Surrogate-model predictions for possibly hypothetical materials

Within ML-DFT-HSE06, Li$_2$B$_2$TeS$_3$ (#5) is found to have a predicted band gap of 2.93 eV.

Within ML-DFT-r2SCAN, amorphous Fe$_{50}$Lu$_{10}$Si$_{16}$B$_{24}$ (remark: a learned potential made the glass) is found to have a density of 7.48 g/cm³.

SnSb6Te (R3m) was studied in ML-r²SCAN+rVV10, where its plasma frequency equals 1.90 eV.

Sn$_3$Al$_2$Mg$_3$(010) (#38) was studied in ML-DFT-r2SCAN, where its surface energy equals 0.52 J/m2.

Within ML-r²SCAN+rVV10 with HSE06 band edges, Nb$_2$Se$_9$(001) (P$\bar{1}$) contacted by YB$_2$(10$\bar{1}$0) (P6/mmm) (remark: this method failed a lab check) is found to have an electron barrier of 0.68 eV.

Within ML-r²SCAN+rVV10, PtTe/1L α-In$_2$Se$_3$ (tetrahedral In down) is found to have a unrelaxed work of separation of 0.30 J/m².

Within ML-DFT-r2SCAN, amorphous Sn90Ba6Hf4 oxide (remark: a learned potential made the glass) is found to have a static dielectric constant of 14.5.

Al$_9$Be$_3$Mg$_6$As$_2$N (#227) was studied in ML-DFT-r2SCAN, where its plasma frequency equals 2.86 eV.

Within ML-r²SCAN+U, SnPtS3O12 (Pa-3) is found to have a formation energy of -1.30 eV/atom.

gadolinium orthoniobate (#12) was studied in ML-r²SCAN0, where its static dielectric constant equals 14.3.

Pt as a dilute alloying solute in titanium (#229) was studied in ML-DFT-r2SCAN, where its heat of solution from its element equals -2.36 eV.

Be2Al3BO8 (P21/m) was studied in ML-DFT-HSE06, where its predicted band gap equals 8.51 eV.